At the ML-r²SCAN+U level, Mo2Ga2Sc4O11 (#63) shows a highest magnetic moment on any atom of 1.8 μ_B.
At the ML-r²SCAN level, SrOF (Cmce) shows an average ħω_LO of 47 meV.
According to ML-r²SCAN, Ga3SnRu2 (#123) has a V/N of 16 Å³ per atom.
At the ML-r²SCAN level, GaPdNi2 (#119) shows a small-sphere absorption in water over the 700–1350 nm range of 4.5 μm²/μm³.